Surrogate-model predictions

4H-SiC, interstitial K next to the P_C substitutional defect / ML-HSE06 / energy released by the reaction P_C(+1) + K_i(+1) + 2 e⁻ → P_C–K_i(0) -0.02 eV
monoclinic ZrO2, nearest-neighbour configuration of Re on the Zr sublattice and Ti substituting for Zr / ML-HSE06 (remark: shallow levels aren't counted) / transition level above valence band (+1/0) 3.53 eV
fluorite CaF2, nearest-neighbor pair of substitutional Si on the F sublattice and O replacing a F atom / estimated HSE06 (remark: shallow levels aren't counted) / +2/0 thermodynamic level (from VBM) 4.96 eV
HfO2 (Pca21), interstitial Cu paired with C substituting for O at nearest-neighbour distance / ML-HSE06 (remark: shallow levels aren't counted) / +7/+5 thermodynamic level (from VBM) 2.14 eV
zinc-blende GaP, Ni occupying one Ga site with the Ga monovacancy as its nearest neighbour / ML-HSE06 (remark: shallow levels aren't counted) / ε(0/-1) − E_V 0.5 eV
alpha-Al2O3, Fe_Al-Y_Al complex / ML-HSE06 (remark: shallow levels aren't counted) / transition level above valence band (+2/+1) 0.51 eV
TaC, Sn on C moving with a neighbouring V_C, rock-salt / ML-predicted r2SCAN / rate-limiting migration barrier 4.78 eV
HfZrO4 (Pc), Be substituting for Zr with a vacancy left by a missing Hf atom as its nearest neighbour, an ordered alloy / ML-estimated HSE06 (remark: shallow levels aren't counted) / 0/-1 transition level relative to the CBM (downward) 4.11 eV
rhombohedral LaAlO3 (R-3c), first-neighbour pair formed by the Sn_Al substitutional defect and the V_La defect / ML-HSE06 / Fermi-level-dependent binding energy at the conduction band's bottom 0.18 eV
quartz-type GeO2, substitutional Sn on the Ge sublattice beside Ca on the Ge site / ML-HSE06 (remark: shallow levels aren't counted) / E(0/-1) − E_VBM 2.44 eV
wurtzite GaN, complex of B at a Ga site and B in place of one Ga atom / ML-HSE06 / E_B (neutral) -0.05 eV
α-SnO (P4/nmm), Be_Sn-K_Sn pair / ML-HSE06 / binding energy for all-neutral constituents 0.83 eV
zincite (ZnO), nearest-neighbour pair of Ni at a site normally held by Zn and the O vacancy / ML-estimated HSE06 / fixed-charge binding energy (q = 0) 0.1 eV
AlAs (F-43m), +1 state of Nb atom at an interstitial site, zinc-blende / surrogate HSE06 / migration enthalpy 1.74 eV
InGaAs2, +3 state of F on the As site paired with a As vacancy, ordered zinc-blende / ML-predicted r2SCAN / long-range migration barrier 2.17 eV
InGaZnO4 (P2/m), Te at an O site paired with Zn in place of one Ga atom, an ordered alloy / ML-estimated HSE06 (remark: shallow levels aren't counted) / transition level above valence band (+5/+3) 0.38 eV
hexagonal La2O3 (P-3m1), As occupying one La site paired with the Sn_La substitutional defect at nearest-neighbour distance / ML-HSE06 (remark: shallow levels aren't counted) / E_C − ε(-5/-7) 0.02 eV
α-quartz SiO2, complex of Sn substituting for Si and substitutional Y on the Si sublattice / ML-estimated HSE06 / binding energy in the neutral charge state 0.27 eV
h-BN, Re on the B site beside substitutional Mg on the B sublattice / ML-HSE06 / association energy for Mg_B(-1) + Re_B(+1) → Mg_B–Re_B(0) 1.7 eV
zinc-blende GaAs (F-43m), complex of one B atom in place of a host Ga atom and Nb at a site normally held by Ga at nearest-neighbour separation / ML-estimated HSE06 / neutral binding energy 0.07 eV
zinc-blende InP, Ca substituting for In paired with Sn at an In site / ML-HSE06 / binding energy (Fermi level at mid-gap) 0.3 eV
C (Fd-3m), migration of interstitial Al, diamond-cubic, charge -1 / surrogate r2SCAN / migration barrier 3.18 eV
zircon, ZrSiO4, one Nb atom in place of a host Si atom directly beside Sn substituting for Si / ML-predicted HSE06 (remark: shallow levels aren't counted) / 0/-1 transition level relative to the CBM (downward) 1.06 eV
ZnSe (F-43m), tantalum migration by the vacancy mechanism, zinc-blende, on Zn's site, paired with a vacancy of Zn, charge +1 / surrogate HSE06 / migration enthalpy 1.81 eV
wurtzite AlN (P63mc), Ca on Al's site next to interstitial Cr / ML-estimated HSE06 (remark: shallow levels aren't counted) / +2/+1 ionization level above the VBM 1.02 eV
cuprite Cu2O, Fe substituting for Cu next to Sr in place of one Cu atom / ML-HSE06 (remark: shallow levels aren't counted) / E(+1/0) − E_VBM 1.54 eV
bixbyite In2O3, interstitial Cd carrying total charge +2 / estimated r2SCAN / rate-limiting migration barrier 1.08 eV
C-type Y2O3, Sr_Y-O_i complex / surrogate HSE06 / binding energy for E_F pinned at the conduction band's bottom -0.38 eV
TiO2, As_O bound to a nearest-neighbour O vacancy in the +1 charge state, anatase / surrogate r2SCAN / migration barrier 2.16 eV
diamond cubic Si, nearest-neighbour pair of one S atom in place of a host Si atom and Mn at an interstitial site / ML-estimated HSE06 / binding energy of the neutral pair 1.5 eV
germanium, Ga on Ge's site next to interstitial Be / ML-HSE06 / pair binding energy for a Fermi level at the valence band's top 0.87 eV
fluorite CeO2, Al on Ce's site next to C on Ce's site / ML-HSE06 (remark: shallow levels aren't counted) / +4/+3 level relative to the VBM 0.28 eV